A fitted model's guesses for possibly hypothetical materials (not simulated directly).

Q: What does ML-r2SCAN+rVV10 with HSE06 band edges give for Fm-3m AgCl(111) on Fm-3m PbS(100), fit 3?
A: The valence offset (film less substrate) is -1.1 eV.